Estimates, from a fitted model

# ML-estimated Debye characteristic temperature [kelvin]; ML-estimated melting point [K]; ML-estimated heat of formation [eV/atom]; ML-estimated thermal conductivity k [W/(m K)]; ML-estimated atomic volume [Å³ per atom]
NiIr2B2 | 340, 1600, -0.26, 15, 10.32
Re<sub>0.8</sub>W<sub>0.2</sub> (P6<sub>3</sub>/mmc) | 360, 3100, 0.00, 31, 14.83
Be<sub>1.4</sub>B<sub>0.6</sub> (Pm-3m) | 1100, 1700, -0.02, 77, 8.20
Ti<sub>15</sub>Ge<sub>26</sub> | 460, 1500, -0.52, 28, 15.90
CdCo<sub>3</sub>C | 420, 1300, 0.08, 15, 11.28
Lu<sub>5</sub>(SiSb)<sub>2</sub> | 250, 2000, -0.9, 5.8, 23.9
HfRhV (Im-3m) | 300, 1900, -0.57, 16, 16.12
Cd0.25Mg3.75Rh7P6 | 370, 1600, -0.8, 8, 14.25
Tb0.41Dy0.59Bi2 | 150, 1300, -0.69, 11, 29.3
Na<sub>4</sub>Zr<sub>5</sub>O<sub>12</sub> | 520, 2000, -3.3, 3.5, 13.08
EuCrSb<sub>3</sub> | 190, 1100, -0.54, 3.6, 25.8
LaRe<sub>2</sub>SiC | 330, 2300, -0.47, 12, 16.62
ErPdMg | 200, 1300, -0.69, 16, 21.1
Pd<sub>0.03</sub>Rh<sub>0.97</sub> | 480, 2100, 0.01, 130, 13.83
Bi1 Ir2 | 200, 1600, 0.13, 7.7, 17.66
LuCdFe<sub>4</sub> | 310, 1500, -0.09, 13, 15.33
LuNi<sub>2</sub>CO<sub>2</sub> | 350, 1600, -1.5, 13, 11.06
AgSi<sub>2</sub>O<sub>4</sub> | 400, 1200, -2.5, 2.3, 13.09
Nb<sub>0.41</sub>V<sub>0.59</sub> | 310, 2100, -0.06, 18, 15.65
Ho2.5Dy2.5Ge2Sb2 | 250, 2000, -1.1, 4.8, 25.5
SmCe<sub>9</sub>Si<sub>12</sub>Rh<sub>12</sub> | 270, 1800, -1.0, 3.8, 19.19
Nb<sub>0.1</sub>Fe<sub>0.9</sub>P<sub>2</sub> (P4/mmm) | 730, 1500, -0.51, 13, 12.97
Li<sub>0.88</sub>Nb<sub>3</sub>O<sub>1.54</sub>N<sub>2.46</sub> | 440, 2100, -1.7, 17, 10.82
Ta2Si | 390, 2900, -0.54, 24, 16.02
InNiAs | 250, 1100, -0.29, 21, 17.03
TaReGe (Ima2) | 310, 2200, -0.31, 6.2, 15.58
Mn<sub>3</sub>InIr | 320, 1500, -0.18, 10, 15.36
Al0.9Fe14Ru0.1Si | 430, 1500, -0.11, 15, 11.95
HfPd<sub>0.02</sub>Mo<sub>0.98</sub>Sb<sub>4</sub> (Cm) | 290, 1500, -0.33, 5.3, 22.5
CaB2C (R-3m) | 780, 2300, -0.40, 31, 11.46
LaCu<sub>0.28</sub>Ag<sub>0.12</sub>Te<sub>2</sub> | 210, 1500, -1.4, 0.8, 30.5
NaSn<sub>2</sub>Sb<sub>2</sub> | 170, 750, -0.20, 5.4, 30.0